Estimates, from a fitted model

Columns: ML-estimated energy of formation [eV/atom]; ML-estimated characteristic Debye temperature [kelvin]; ML-estimated thermal conductivity [W/(m K)]; ML-estimated atomic volume [Å³ per atom]
LiBrO3 is -0.74 322 1.43 13.27
NaPrCl4 is -2.52 223 1.05 26.0
ZrSb5 is -0.32 212 8.9 27.4
LiBrS4 is -0.48 195 1.60 24.2
NiAgBr3 is -0.63 150 0.84 24.3
cubic Mn0.42Ta2.58Ga (Pm-3n) is -0.22 304 10.7 16.53
YbP2S6 is -0.86 205 2.27 23.5
OsSe4 is -0.24 179 3.21 23.0